compound & symmetry & theory & conduction-band effective mass [m0] \\
\hline
orthorhombic Lu3TaO7 & Cmcm & ML-r²SCAN & 2.0 \\
cation-ordered rock-salt Li3NbO4 & - & ML-r²SCAN & 2.0 \\
triclinic C20H14ClBiO3 & P-1 & ML-r2SCAN+rVV10 & 6 \\
monoclinic C4H5SrCl3O6 & P21/c & ML-r2SCAN+rVV10 & 7 \\
monoclinic C14H20O5 & P21 & ML-r²SCAN & 9 \\
TiPdSi & F-43m & ML-r²SCAN & 0.8 \\
orthorhombic Zn2ScPN4 & Pmn21 & ML-r²SCAN & 1.0 \\
rhombohedral Ba3PtPb2Cl14 & R3m & ML-r2SCAN+rVV10 & 2.0 \\
monoclinic Na2LaYSe4 & P2/m & ML-r2SCAN+rVV10 & 0.6 \\
triclinic C10H9F4N3Ir & P-1 & ML-r2SCAN+rVV10 & 11 \\
monoclinic Na3LiZrTeO6 & C2 & ML-r2SCAN+U & 1.2 \\
tetragonal BaLi2O2 & I41/amd & ML-r²SCAN & 0.7 \\
GaPaSi2O8 & I-4m2 & ML-r2SCAN+U & 27 \\
monoclinic Ba2MgCl6 & P21/c & ML-r2SCAN+rVV10 & 0.9 \\
triclinic C22H24O2 & P-1 & ML-r2SCAN+rVV10 & 5 \\
Pt3I2Br4 & P3m1 & ML-r2SCAN+rVV10 & 1.0 \\